Machine-learning estimates, not calculations

Within ML-predicted HSE06, a nearest-neighbor pair of an Y atom occupying an In site and P on the In site in zinc-blende InP is found to have a binding energy (positive if they attract) (P_In(+1) + Y_In(0) → P_In–Y_In(+1)) of 0.18 eV. Lithium replacing a hafnium atom next to scandium replacing a hafnium atom in monoclinic HfO2 (space group P21/c) was studied in ML-HSE06, where its binding energy associated with Li_Hf(+1) + Sc_Hf(0) → Li_Hf–Sc_Hf(+1) equals 0.77 eV. A nearest-neighbor pair of Zn in place of one Si atom and Mg on the Si site in β-Si3N4 (space group P63/m) was studied in ML-estimated HSE06, where its binding energy with pair and constituents neutral equals 1.01 eV. Vanadium diffusing interstitially in zircon-type ZrSiO₄ (space group I4₁/amd) (charge state +2) was studied in estimated HSE06 hybrid DFT, where its migration barrier equals 0.89 eV. Within ML-estimated HSE06, an interstitial O atom as a nearest neighbour of Sc at a site normally held by Si in c-Si is found to have a reaction energy gain for Sc_Si(+1) + O_i(0) → Sc_Si–O_i(+1) of 1.17 eV. Se replacing an O atom next to interstitial H in monoclinic ZrO2 was studied in ML-predicted HSE06 (remark: shallow levels aren't counted), where its ε(+3/+1) − E_V equals 1.52 eV. Ru(i) carrying total charge +4 in CdTe (zinc-blende) was studied in ML-estimated HSE06, where its migration barrier equals 1.35 eV. Fe at an interstitial site next to one Cl atom in an interstitial position in cubic BN was studied in surrogate HSE06, where its binding energy in the neutral charge state equals 1.79 eV. Within ML-estimated HSE06, Sb_int in the +5 charge state in fluorite CaF2 is found to have a migration energy of 2.98 eV. An extra, interstitial carbon atom beside a lithium atom occupying a germanium site in germanium was studied in ML-HSE06 (remark: shallow levels aren't counted), where its transition level above valence band (-1/-2) equals 0.7 eV. A complex of arsenic substituting for oxygen and interstitial gallium in monoclinic Ga2O3 was studied in ML-predicted HSE06, where its fixed-charge binding energy (q = +2) equals 2.02 eV. Within ML-HSE06, a complex of silver on the silicon site and interstitial hydrogen in α-quartz SiO2 (remark: shallow levels aren't counted) is found to have a transition level above valence band (-1/-2) of 3.8 eV.